Neural-network predictions for possibly hypothetical materials:

* MgF₂ (101) with a Na (110) overlayer: ML-r2SCAN+rVV10 (remark: this method failed a lab check) work of separation 0.4 J/m^2
* WO₃ (1̄01) with a W (110) overlayer: ML-r2SCAN+rVV10 (remark: this method failed a lab check) work of separation 1.6 J/m^2
* N-terminated Ti₃AlN (001) with a Tl (0001) overlayer: ML-r2SCAN+rVV10 (remark: this method failed a lab check) work of separation 1.2 J/m^2
* C54-structured TiSi₂ (111) with a Ga (010) overlayer: ML-r2SCAN+rVV10 (remark: this method failed a lab check) work of separation 1.7 J/m^2
* Sn(100) on PbF2(111) (fluorite structure): ML-r2SCAN+rVV10 (remark: this method failed a lab check) work of separation 0.4 J/m^2
* rutile-structured TiO₂ (101) with a CuZn (110) overlayer: ML-r2SCAN+rVV10 (remark: this method failed a lab check) work of separation 0.9 J/m^2
* diamond-structured C (111) with a Pb (111) overlayer: ML-r2SCAN+rVV10 (remark: this method failed a lab check) work of separation 0.5 J/m^2
* CuZn(110) on YTaO4(−111) (M′-fergusonite structure): ML-r2SCAN+rVV10 (remark: this method failed a lab check) work of separation 0.7 J/m^2
* Al-terminated Ti₂AlN (0001) with a Pt₃Sn (111) overlayer: ML-r2SCAN+rVV10 (remark: this method failed a lab check) work of separation 3.7 J/m^2
* B-terminated Ta₂B (001) with a Cr (110) overlayer: ML-r2SCAN+rVV10 (remark: this method failed a lab check) work of separation 4.8 J/m^2
* N-terminated ε-TaN-structured TaN (112̄1) with a Ta (110) overlayer: ML-r2SCAN+rVV10 (remark: this method failed a lab check) work of separation 4.3 J/m^2
* TiAl-terminated Ti₃AlN (111) with a Cu (001) overlayer: ML-r2SCAN+rVV10 (remark: this method failed a lab check) work of separation 4.1 J/m^2
* ZnO (101̄0) with a Ni (111) overlayer: ML-r2SCAN+rVV10 (remark: this method failed a lab check) work of separation 1.9 J/m^2
* Al(111) on ZrN(001) (rock salt structure): ML-r2SCAN+rVV10 (remark: this method failed a lab check) work of separation 1.8 J/m^2
* NaF (001) with a CuZn (110) overlayer: ML-r2SCAN+rVV10 (remark: this method failed a lab check) work of separation 0.3 J/m^2
* 4H-structured SiC (101̄0) with an Ag (001) overlayer: ML-r2SCAN+rVV10 (remark: this method failed a lab check) work of separation 2.1 J/m^2
* YF₃ (001) with a Pb (111) overlayer: ML-r2SCAN+rVV10 (remark: this method failed a lab check) work of separation 0.4 J/m^2
* LiAlO₂ (100) with a Ce (111) overlayer: ML-r2SCAN+rVV10 (remark: this method failed a lab check) work of separation 0.8 J/m^2
* BiOCl (001) with a CoAl (110) overlayer: ML-r2SCAN+rVV10 (remark: this method failed a lab check) work of separation 0.4 J/m^2
* Pt(001) on Al-ended AlB2(0001) (aluminium diboride structure): ML-r2SCAN+rVV10 (remark: this method failed a lab check) work of separation 5.0 J/m^2
* Sb(0001) on RuSi(110) (caesium chloride structure): ML-r2SCAN+rVV10 (remark: this method failed a lab check) work of separation 1.1 J/m^2
* Ti₂N (110) with a Rh (001) overlayer: ML-r2SCAN+rVV10 (remark: this method failed a lab check) work of separation 4.9 J/m^2
* HfN (110) with a Pb (001) overlayer: ML-r2SCAN+rVV10 (remark: this method failed a lab check) work of separation 1.8 J/m^2
* La(111) on TaN-ended Ta2N(−12−11) (ε-Fe2N structure): ML-r2SCAN+rVV10 (remark: this method failed a lab check) work of separation 2.8 J/m^2